Predictions of a model fitted to DFT for real and hypothetical materials (not calculations)

EuMgPd in Pnma | ML-r2SCAN meta-GGA | absorption cross section per particle volume (C_abs/V) for a small sphere immersed in water, 400 to 700 nm 25.8 μm²/μm³
LaCoAl in P4/nmm, no. 129 | ML-r2SCAN meta-GGA | ρλ product along the best axis 15.2 ×10⁻¹⁶ Ω m²
YbCu in Pm-3m | ML-r2SCAN meta-GGA (remark: probably metallic, and in good metals electrons carry most of the heat) | minimum lattice thermal conductivity κ_min 0.493 W/(m·K)
Li2Ta3CoNi6H9 in P2/m, no. 10 | ML-r2SCAN meta-GGA | magnetic moment per atom 0.001 μB per atom
TiIO4 in Pm, no. 6 | ML-r²SCAN+U | modulus of elasticity 86 GPa
Zn3In2Se6 in R3, no. 146 | ML-r²SCAN+rVV10 and r²SCAN | electron polaron coupling constant α 0.45
PbCoGe2O6 in P-1 | ML-r²SCAN+U | energy separation to the next conduction band of the same spin 0.52 eV
SrB2Al in R-3m, no. 166 | ML-r2SCAN meta-GGA | reflectivity for light of wavelength 650 nm 43.3 %